Provenance: each value below was estimated by a machine-learned model emulating the named method, and none was calculated or measured. Some random noise has been added.

The short answer is that the surrogate r2SCAN+rVV10 interfacial work of separation (both surfaces relaxed, impurity retained by the one that binds it more strongly) for NiAl(110) bonded to Y-ended YB2(0001) (aluminium diboride structure) with F at a dose of 5.3e14 cm^-2 in between (remark: this method has passed no lab check, and failed one on pairs that react) is 1.3 J/m2.
At the surrogate HSE06 level, the pair binding energy for GaSb (F-43m) containing Cr on the Ga sublattice and an interstitial vanadium atom as nearest neighbours (remark: all defects neutral) is 2.2 eV.
For one Ta atom in place of a host Zn atom next to the V_Zn defect in zinc-blende ZnS, we find the surrogate HSE06 binding energy (cost of moving the two defects far apart, all species neutral) to be 4.2 eV.
Using surrogate HSE06, we find that the defect-defect binding energy for substitutional Si on the Se site in the first coordination shell of an added Zn atom on top of the layer in monolayer MoSe2 (remark: all defects neutral) is 2.3 eV.
[surrogate r2SCAN] The work of separation for the Co(0001)/ZrSiO4(100) (zircon structure) interface with Cl impurities at 7.6e14 cm⁻² (remark: not checked against measurements) is 0.24 J/m².
Result for a complex of one vacancy and two Se on adjoining lattice sites in Si, surrogate HSE06 level, total complex binding energy (summed formation energies of the neutral constituents minus that of the neutral cluster): 5.24 eV.
Turning to the Mn-on-Ge substitution as a nearest neighbour of a single Sc interstitial in SiGe, the surrogate HSE06 pair dissociation energy (energy needed to split the neutral pair into isolated neutral defects) amounts to about 2.5 eV.
The surrogate HSE06 data give the neutral complex binding energy for the first-neighbour pair formed by Nb on the Si sublattice and an extra Ru atom between lattice sites in silicon as 1.3 eV.
Using surrogate HSE06, we find that the complex binding energy (sum of the two neutral formation energies minus that of the neutral pair) for a complex of Mn on the Cd sublattice and C substituting for Cd at nearest-neighbour separation in zinc-blende CdTe is about 0.1 eV.
Q: What is the surrogate HSE06 complex binding energy (sum of the two neutral formation energies minus that of the neutral pair) for Cd at a site normally held by Ga immediately neighbouring interstitial O in zinc-blende GaSb? A: 0.4 eV.
The value we adopt for the surrogate HSE06 pair binding energy (neutral charge states, negative if unbound) of the Co_i defect next to In on the Si sublattice in SiGe, ordered as zinc blende (the real alloy is random) is 0.67 eV.
In surrogate r2SCAN+rVV10, the relaxed interfacial work of separation associated with the Co(0001)/Al-ended Ti2AlC(0001) (211 MAX structure) interface after the addition of 8.3 atoms of Cl per square nanometre (remark: this method has passed no lab check, and failed one on pairs that react) is 0.8 J/m².
Applied to the O_i defect and a single H interstitial side by side in rock-salt MgO, surrogate HSE06 gives the binding energy (drop in energy from two distant neutral defects to one neutral pair) as 4.9 eV.
Applied to As occupying one Ge site in the first coordination shell of Au at an interstitial site in Ge, surrogate HSE06 gives the pair binding strength (energy by which the neutral pair lies below its separate neutral constituents) as about 0.8 eV.
The table lists the surrogate r2SCAN best-site segregation energy for the Ga_Si substitutional defect at the interface that Si(001) forms with WGe2 (remark: an idealized interface) as -1.0 eV.
